Estimates, from a fitted model

Columns: ML-estimated band gap energy [eV]; ML-estimated energy of formation [eV/at.]
BaYSi3.7C0.3N7 is 4.9, -1.4
Nb1.4Ta0.6O5 (C2/m) is 3.3, -2.9
In₀.₅P₀.₂₇Ga₀.₇₃As₀.₅ (Cc) is 0.8, -0.29
Ge₀.₀₁Si₀.₉₉O₂ is 8.6, -3.1
Li₃Se is 3.4, -1.2
NaV2.85Nb0.15O8 is 2.2, -2.4
CsGdZn0.4Ba0.6Te3 is 2.2, -1.5
Cd₀.₀₂Ca₀.₉₈O is 6.6, -3.3
GdO₁₂RbV₄ is 2.6, -2.6
Ba₄BrS₈Sb₃ is 2.1, -1.4
Cd₀.₃Mg₀.₇Se is 3.2, -1.2
B₄Mg₄Na₂O₁₁ is 6.5, -2.8
SeO is 3.1, -0.55
Y₀.₂₁Hf₀.₇₉O₁.₉ is 5.5, -3.9
FeHo2Se4 is 1.2, -1.6
Al0.54Ga0.46P is 2.4, -0.66